Learned estimates of DFT results (not simulated directly)

ML-hybrid DFT (HSE06) gives LiScTeS [R3m] a predicted band gap of 1.1 eV.

ML-r2SCAN+rVV10 gives ScSb3Se6 [P21/m] an electron effective mass of 0.5 electron masses.

ML-r2SCAN+rVV10 predicts that the LaTe4Br5(1-10) surface [P-1] (from the bulk band edges) has an ionization energy of 6.2 eV.

ML-DFT (r2SCAN) predicts that Sr3Ag2Mg [Cmmm] has a shear modulus of 13 GPa.

ML-r2SCAN+D3 gives amorphous As29Se19Te52 (remark: a learned potential made the glass) a formation energy of 0.1 eV/atom.

ML-r2SCAN+rVV10 predicts that the Cs2RbCuWSeS4(001) surface [P21/m] has an ionization energy of 3.8 eV.

ML-hybrid DFT (HSE06) gives carbon substituting for arsenic in Ac9Ag9Ge31As24 [I-43d] (remark: further charges may be stable) a transition level above valence band (0/-1) of 0.0 eV.

ML-r2SCAN+rVV10 predicts that the Cu3Au (111)/CuAl2-structured Ta2Si (101) interface (remark: this method failed a lab check) has a work of separation of 3.5 J/m².

ML-hybrid DFT (HSE06) gives tellurium substituting for antimony in SbI3 [R-3] (remark: further charges may be stable) a transition level above valence band (+1/0) of 1.3 eV.

ML-r2SCAN with HSE06 band edges gives nitrogen substituting for oxygen in La2Zr2O7 [C2/m] (remark: further charges may be stable) a transition level above valence band (+1/0) of 1.7 eV.

ML-DFT (r2SCAN) predicts that Ga4Se5 [I4/m] has a shear modulus of 32 GPa.

ML-r2SCAN+rVV10 with HSE06 band edges gives Ru(0001) on NaF(001) (rock salt structure) an electron barrier of 4.3 eV.

ML-r2SCAN+rVV10 gives amorphous Si0.4P0.33La0.27O2.03 (remark: a learned potential made the glass) a density of 3.6 g/cm³.

ML-DFT (r2SCAN) predicts that amorphous Ge0.68Mg0.32O1.68 (remark: a learned potential made the glass) has a predicted gap with tail states of 3.5 eV.

ML-DFT (r2SCAN) predicts that Ba6La4Al9Sn3Pd12Pt2 [P-4m2] has a predicted band gap of 0.0 eV.

ML-r2SCAN with HSE06 band edges predicts that the interface between Nb3Ga and CdTe (001) (remark: this method failed a lab check) has an electron barrier of 0.5 eV.

ML-hybrid DFT (HSE06) gives CuMg3Pb2S8 [Imm2] a predicted band gap of 0.0 eV.

ML-r2SCAN with HSE06 band edges predicts that the interface between RhBi and SiGe (110) (remark: this method failed a lab check) has an electron barrier of 0.8 eV.

ML-DFT (r2SCAN) predicts that the interface between Fe3Si and InGaP2 (110) has an interface energy of 1.9 J/m².

ML-DFT (r2SCAN) gives a neutral Al vacancy in LaMn2Al9 [P6/mmm] (Al-rich) a formation energy of 1.5 eV.

ML-hybrid DFT (HSE06) gives FeCu3Rh5Se6O6 [C2/m] a predicted band gap of 0.0 eV.

ML-r2SCAN+rVV10 predicts that the CdCl(SH) bilayer (remark: this method failed a lab check) has a work of separation of 0.27 J/m².

ML-r2SCAN+rVV10 gives monolayer SnO on Ti3C2Cl2 a unrelaxed work of separation of 0.2 J/m².

ML-r2SCAN+U and PBEsol+U predicts that Ca2Te3O8 [C2/c] has a static dielectric constant of 14.

ML-r2SCAN+rVV10 predicts that Ga3SbAs2 [I-4m2] has a hole mass of 0.31 m_e.

ML-HSE06+SOC predicts that the Sn0.125Si0.875–Si0.78125Ge0.09375Sn0.125 heterointerface, pseudomorphic on Si0.75Ge0.25(001) (remark: this method failed a lab check) has an electron barrier from the first layer into the second of 0.0 eV.

ML-DFT (PBEsol) predicts that the TiTaAl6(001) surface [C2/m] has a work function of 4.3 eV.

ML-r2SCAN+rVV10 predicts that Na2LaSbS4 [C2/c] (remark: without LO-TO splitting) has a highest zone-center phonon of 281 cm⁻¹.

ML-r2SCAN+rVV10 gives a neutral Cs vacancy in Cs2TiTe2S [C2/m] (Cs-rich) a formation energy of 3.5 eV.

ML-DFT (r2SCAN) gives TaVO4 [P-42c] a predicted band gap of 0.5 eV.

ML-DFT (r2SCAN) predicts that the WGaSi(001) surface [P4/nmm] has a surface energy of 1.5 J/m².

an ML model of a dielectric-dependent hybrid+SOC predicts that the CaSnO3–Ca0.5Sr0.5HfO3 heterointerface, pseudomorphic on PbTiO3(001) (remark: this method failed a lab check) has an electron barrier from the first layer into the second of 1.8 eV.